| compound | functional | remark | work of separation per unit area [J/m2] |
|---|---|---|---|
| monoclinic V2O5(001) deposited on orthorhombic CaZrO3(001) | ML-r2SCAN+rVV10 | this method failed a lab check | 0.59 |
| orthorhombic OsAs2(010) deposited on hcp Tl(0001) | ML-r2SCAN+rVV10 | this method failed a lab check | 1.24 |
| hexagonal Ta2AlC(0001) deposited on tetragonal Ba2TiSi2O8(100) | ML-r2SCAN+rVV10 | this method failed a lab check | 1.58 |
| Pbam Ti9Se2(010) on I-42d AgGaSe2(101) | ML-r2SCAN+rVV10 | this method failed a lab check | 1.72 |
| tetragonal SnO2(100) deposited on orthorhombic NbB(010) | ML-r2SCAN+rVV10 | this method failed a lab check | 4.23 |
| orthorhombic Hf3AlN(001) deposited on γ-Li3PO4(100) | ML-r2SCAN+rVV10 | this method failed a lab check | 0.85 |
| CsCl-type TbZn(110) deposited on C-type Dy2O3(110) | ML-r2SCAN+rVV10 | this method failed a lab check | 1.79 |
| tetragonal CuAlS2(110) deposited on orthorhombic SrH2(100) | ML-r2SCAN+rVV10 | this method failed a lab check | 1.22 |
| Immm Ti3B4(001) on Immm Nb3B4(001) | ML-r2SCAN+rVV10 | this method failed a lab check | 4.84 |
| trigonal CaZn2P2(10-11) deposited on trigonal IrGe4(0001) | ML-r2SCAN+rVV10 | this method failed a lab check | 1.27 |
| rhombohedral LiTaO3(11-20) deposited on orthorhombic InGaN2(010) [wurtzite (10-10)], fit 2 | ML-r2SCAN+rVV10 | this method failed a lab check | 1.59 |
| hexagonal NbN(10-10) deposited on kesterite Cu2ZnGeTe4(100) | ML-r2SCAN+rVV10 | this method failed a lab check | 0.50 |